# Output of a DFT surrogate for real and hypothetical materials (not simulated directly)

| crystal | symmetry | method | remark | result |
|---|---|---|---|---|
| AuCa gate electrode on Al<sub>2</sub>O<sub>3</sub>, with 7 O/nm² at the interface | - | ML-r²SCAN | a learned potential made the glass; this method failed a lab check | gate electrode EWF 3.9 eV |
| MgBeS<sub>2</sub> | #8 | ML-r²SCAN | - | static dielectric constant 7 |